the Al₀.₈₁₂₅Ga₀.₁₈₇₅Sb–In₀.₇₅Ga₀.₂₅As₀.₇₅Sb₀.₂₅ heterointerface, strained to In₀.₉₃₇₅Ga₀.₀₆₂₅As (110) was studied in ML-HSE06 + SOC (remark: this method failed a lab check), where its ΔEc (In₀.₇₅Ga₀.₂₅As₀.₇₅Sb₀.₂₅ relative to Al₀.₈₁₂₅Ga₀.₁₈₇₅Sb) equals -1.14 eV.
Within ML-HSE06 + SOC, Hg0.5625Zn0.375Mg0.0625S0.625Se0.125Te0.25/GaAs on GaAs(001) (remark: this method failed a lab check) is found to have a ΔEc (GaAs relative to Hg₀.₅₆₂₅Zn₀.₃₇₅Mg₀.₀₆₂₅S₀.₆₂₅Se₀.₁₂₅Te₀.₂₅) of 0.79 eV.
Within ML-HSE06 + SOC, the In₀.₃₇₅Al₀.₆₂₅Sb–In₀.₃₁₂₅Al₀.₆₈₇₅As₀.₅₆₂₅Sb₀.₄₃₇₅ heterointerface, strained to InP (001) (remark: this method failed a lab check) is found to have a ΔEc (In₀.₃₁₂₅Al₀.₆₈₇₅As₀.₅₆₂₅Sb₀.₄₃₇₅ relative to In₀.₃₇₅Al₀.₆₂₅Sb) of 0.09 eV.
the GaAs–GaAs₀.₅P₀.₅ heterointerface, strained to Al₀.₈₁₂₅Ga₀.₁₈₇₅As (110) was studied in ML-HSE06 + SOC (remark: this method failed a lab check), where its ΔEc (GaAs₀.₅P₀.₅ relative to GaAs) equals 0.17 eV.